According to ML-r²SCAN+rVV10, amorphous Ta82Te12Hf6 oxide (remark: a learned potential made the glass) has a mass density of 7.36 g/cm³.

At the ML-r2SCAN level, W<sub>46</sub>Ni<sub>34</sub>Ir<sub>14</sub>B<sub>6</sub> metallic glass (remark: a learned potential made the glass) shows a mass density of 16.04 g/cm³.

At the ML-r2SCAN level, Fe<sub>87</sub>Zr<sub>7</sub>B<sub>6</sub> metallic glass (remark: a learned potential made the glass) shows a mass density of 7.49 g/cm³.

According to ML-r²SCAN+rVV10, a-Al<sub>0.52</sub>Si<sub>0.48</sub>O<sub>0.888</sub>N<sub>0.568</sub> (remark: a learned potential made the glass) has a mass density of 2.94 g/cm³.

At the ML-r2SCAN level, Fe<sub>56</sub>Ga<sub>32</sub>Cr<sub>12</sub> metallic glass (remark: a learned potential made the glass) shows a mass density of 7.59 g/cm³.

According to ML-r²SCAN+rVV10, amorphous Al68Hf32 oxynitride with 47% N (remark: a learned potential made the glass) has a mass density of 5.80 g/cm³.

At the ML-r²SCAN+rVV10 level, a-(Al<sub>2</sub>O<sub>3</sub>)<sub>0.446</sub>(B<sub>2</sub>O<sub>3</sub>)<sub>0.339</sub>(SiO<sub>2</sub>)<sub>0.214</sub> (remark: a learned potential made the glass) shows a mass density of 2.53 g/cm³.

According to ML-r²SCAN+rVV10, a-Si<sub>0.5</sub>Ba<sub>0.35</sub>B<sub>0.15</sub>O<sub>0.66</sub>N<sub>0.61</sub> (remark: a learned potential made the glass) has a mass density of 3.90 g/cm³.